Machine-learning estimates (not first-principles results):

1. CeNbO4 (space group P21/c, No. 14): ML-r2SCAN+U and HSE06 static permittivity 46
2. ScBN2 (space group I-42d, No. 122): ML-DFT (r2SCAN) static permittivity 18
3. CsNaSe (space group Fd-3): ML-DFT (r2SCAN) static permittivity 8
4. GaO(OH) (space group Pnma): ML-DFT (r2SCAN) static permittivity 10
5. IrSF (space group P41): ML-r2SCAN+rVV10 and HSE06 static permittivity 11
6. Rb4Na4MnCoO8 (space group P-1): ML-r2SCAN+U static permittivity 9
7. NaHoSnF10 (space group P21, No. 4): ML-r2SCAN and HSE06 static permittivity 5.7
8. Ca3Al12In2Bi3Sb13 (space group Pbam): ML-r2SCAN and r2SCAN+rVV10 static permittivity 17
9. CaHf15O31 (space group P1, No. 1): ML-hybrid DFT (HSE06) static permittivity 18
10. InLaS2 (space group P-4m2, No. 115): ML-DFT (r2SCAN) static permittivity 36
11. PbS3 (space group P21/m, No. 11): ML-r2SCAN and r2SCAN+rVV10 static permittivity 26
12. ZnGa2Te4 (space group P-42m): ML-DFT (r2SCAN) static permittivity 12
13. LuBaB5O10 (space group Ibam, No. 72): ML-r2SCAN and HSE06 static permittivity 7
14. RbAl7O2N6 (space group I-4m2, No. 119): ML-DFT (r2SCAN) static permittivity 9
15. CaMg2Sb2 (space group P-3m1, No. 164): ML-r2SCAN and r2SCAN+rVV10 static permittivity 15
16. In2CrTeO8 (space group Cmmm): ML-r2SCAN and HSE06 static permittivity 16
17. RaCo(CO3)F2 (space group P63, No. 173): ML-r2SCAN+U and HSE06 static permittivity 9
18. LaFeSn2O7 (space group P21/c): ML-r2SCAN+U and HSE06 static permittivity 16
19. TiAg4TeSe2O4 (space group C2/c): ML-r2SCAN and r2SCAN+rVV10 static permittivity 23
20. PbSm6O4(PO4)4 (space group P-1, No. 2): ML-hybrid DFT (HSE06) static permittivity 16
21. As3SbSe6 (space group P21/m, No. 11): ML-r2SCAN and r2SCAN+rVV10 static permittivity 73
22. YO(O2) (space group C2/m): ML-r2SCAN+rVV10 static permittivity 12
23. Tl3Ga4SiSe4S2 (space group Pa-3, No. 205): ML-r2SCAN+rVV10 static permittivity 18
24. K3InP2 (space group Ibam, No. 72): ML-r2SCAN and r2SCAN+rVV10 static permittivity 12
25. MgGa2O4 (space group Fd-3m, No. 227): ML-r2SCAN0 static permittivity 9
26. SrFeAsF (space group P4/nmm, No. 129): ML-r2SCAN and PBEsol+U static permittivity 21
27. Li4NiSeO6 (space group C2, No. 5): ML-r2SCAN+U and HSE06 static permittivity 11
28. Ruddlesden-Popper SrGd2Al2O7: ML-r2SCAN and HSE06 static permittivity 22
29. GdSeI (space group Pnma, No. 62): ML-r2SCAN and r2SCAN+rVV10 static permittivity 11
30. RhVO4 (space group Imma): ML-DFT (r2SCAN) static permittivity 22
31. CaY2F8 (space group C2/m): ML-DFT (r2SCAN) static permittivity 10
32. CaGeP2 (space group I-42d, No. 122): ML-HSEsol static permittivity 17